Estimates, from a fitted model

For each compound: ML-estimated temperature of fusion [K]; ML-estimated formation enthalpy [eV/atom]; ML-estimated Debye temperature Θ_D [K]; ML-estimated volume per atom [Å³]; ML-estimated hardness H [GPa]
ZnGe12 is 732, 0.02, 330, 21.7, 5.5
MgGe2 is 896, -0.12, 302, 21.4, 3.13
CuF₄In [No. 112] is 925, -2.26, 282, 13.58, 2.76
CCa₂ is 1564, -0.19, 379, 22.7, 2.99
P₄Sc₅Se is 2585, -1.79, 472, 19.06, 7.6
CaF₆FeK is 1108, -3.23, 350, 15.37, 2.25
CaCd₃Cl₈ is 858, -1.68, 191, 25.8, 0.61
BeMg₂Se₃ is 1517, -1.30, 302, 22.4, 2.06